## tetragonal I4In2Mg (P4_2/mbc, No. 135)
ML-r2SCAN+rVV10 results
estimated bandgap energy: 2.0 eV